Surrogate-model predictions

R-3 NaBiO3(0001) on R-3 La4Ti3O12(01-12)
functional: ML-predicted r²SCAN+rVV10
work of separation: 1.41 J/m²

RuAl (110) bonded to TiB (210)
functional: ML-predicted r²SCAN+rVV10
remark: this method has passed no lab check, and failed one on pairs that react
work of separation: 4.55 J/m²

cubic TiPtGe (110)/orthorhombic Pb3O4 (100)
functional: ML-predicted r²SCAN+rVV10
work of separation: 3.22 J/m²

cubic PrCd (110)/tetragonal Th2N2Te (103)
functional: ML-predicted r²SCAN+rVV10
remark: this method failed a lab check: work of separation
work of separation: 1.16 J/m²

R3m NiS(02-21) on P42/mnm SnO2(110)
functional: ML-predicted r²SCAN+rVV10
remark: this method failed a lab check: work of separation
work of separation: 0.94 J/m²

P4mm BaTiO3(110) on P3221 SiO2(10-11)
functional: ML-predicted r²SCAN+rVV10
work of separation: 2.43 J/m²

R-3 SbI3(0001) on Fm-3m CaF2(111)
functional: ML-predicted r²SCAN+rVV10
work of separation: 0.2 J/m²

cubic Pd (100)/trigonal La2O3 (01-11)
functional: ML-predicted r²SCAN+rVV10
remark: this method failed a lab check: work of separation
work of separation: 1.33 J/m²

P-6m2 TaN(10-10) on P4/mmm MnPd(110)
functional: ML-predicted r²SCAN+rVV10
work of separation: 2.37 J/m²

R-3m Ba2PCl(10-14) on P-4m2 AlInAs2(100) [zincblende (110)]
functional: ML-predicted r²SCAN+rVV10
work of separation: 0.79 J/m²

cubic ThP (100)/tetragonal ZnAl2Te4 (100)
functional: ML-predicted r²SCAN+rVV10
remark: this method failed a lab check: work of separation
work of separation: 0.66 J/m²

P42/mnm IrO2(100) on R-3m As(0001)
functional: ML-predicted r²SCAN+rVV10
work of separation: 1.75 J/m²

rhombohedral SmSI (0001)/cubic KMgH3 (110)
functional: ML-predicted r²SCAN+rVV10
work of separation: 0.22 J/m²

orthorhombic Cu3Sn (021)/hexagonal YGa2 (10-11)
functional: ML-predicted r²SCAN+rVV10
work of separation: 2.21 J/m²

cubic MgAu (110)/cubic Ba3SnO (100)
functional: ML-predicted r²SCAN+rVV10
work of separation: 1.3 J/m²

tetragonal Mo2N (101)/cubic CsPbBr3 (110)
functional: ML-predicted r²SCAN+rVV10
remark: this method failed a lab check: work of separation
work of separation: 1.42 J/m²

hexagonal Lu (0001)/cubic C (110)
functional: ML-predicted r²SCAN+rVV10
remark: this method failed a lab check: work of separation
work of separation: 4.79 J/m²

tetragonal Nb4N5 (100)/monoclinic MgV2O6 (10-1)
functional: ML-predicted r²SCAN+rVV10
remark: this method failed a lab check: work of separation
work of separation: 1.65 J/m²

rhombohedral PdCoO2 (01-12)/hexagonal CdS (10-10)
functional: ML-predicted r²SCAN+rVV10
remark: this method failed a lab check: work of separation
work of separation: 0.79 J/m²

monoclinic As2S3 (010)/hexagonal SrAgP (0001)
functional: ML-predicted r²SCAN+rVV10
work of separation: 0.86 J/m²

orthorhombic BaAg2 (011)/orthorhombic AuSn4 (010)
functional: ML-predicted r²SCAN+rVV10
work of separation: 1.14 J/m²

cubic Sc3InN (110)/cubic Ir3Ge7 (110)
functional: ML-predicted r²SCAN+rVV10
work of separation: 2.98 J/m²

W (110) (Im-3m)/tetragonal AgAlTe2 (101)
functional: ML-predicted r²SCAN+rVV10
remark: this method failed a lab check: work of separation
work of separation: 2.03 J/m²

orthorhombic BaZnF4 (010)/tetragonal ZnSnAs2 (110)
functional: ML-predicted r²SCAN+rVV10
work of separation: 0.57 J/m²

C2/m BaBiO3(001) on P21/m V2O5(001)
functional: ML-predicted r²SCAN+rVV10
work of separation: 0.68 J/m²

Fm-3m TaC(100) on Pnma SrNbO3(100)
functional: ML-predicted r²SCAN+rVV10
work of separation: 2.27 J/m²

tetragonal AgGaS2 (110)/tetragonal MgGeP2 (110)
functional: ML-predicted r²SCAN+rVV10
work of separation: 1.43 J/m²

hexagonal Ti2GaN (0001)/hexagonal TiB2 (0001)
functional: ML-predicted r²SCAN+rVV10
work of separation: 8.38 J/m²

cubic Rh (100)/tetragonal CuAl2 (110)
functional: ML-predicted r²SCAN+rVV10
work of separation: 5.19 J/m²

tetragonal Cu2ZnSnS4 (001)/orthorhombic Ca3Ti2O7 (100)
functional: ML-predicted r²SCAN+rVV10
work of separation: 1.17 J/m²

hexagonal NiSb (0001)/cubic ZnS (111)B
functional: ML-predicted r²SCAN+rVV10
remark: this method failed a lab check: work of separation
work of separation: 2.36 J/m²

tetragonal SrGa4 (112)/cubic Pt (100)
functional: ML-predicted r²SCAN+rVV10
work of separation: 3.88 J/m²